Machine-learning estimates, not calculations

the orthorhombic Ca₃SiO(001)/cubic ScPtSb(110) interface was studied in ML-r2SCAN+rVV10, where its work of separation equals 1.52 J/m2.
Within ML-r2SCAN+rVV10, the cubic vanadium nitride (100)/tetragonal SmSF(001) interface (remark: this method failed a lab check: work of separation) is found to have a work of separation of 0.86 J/m2.